formula & space group & system & method & remark & result \\
\hline
Na2Ca2SrCo4F20 & P21/c & - & ML-r²SCAN & - & effective hole mass 40 m_0 \\
Ti$_3$BH$_2$ & No. 139 & - & ML-r²SCAN & - & formation energy per atom -0.5 eV/atom \\
KH$_2$MoO$_4$·H$_2$O & No. 33 & - & ML-r²SCAN & - & elastic shear modulus 14 GPa \\
Ru$_3$Al$_2$Si$_3$ & No. 2 & K substituting for Al (K$_\text{Al}$) & ML-HSE06 & further charges may be stable & acceptor level (0/−) above E$_v$ 0.0 eV \\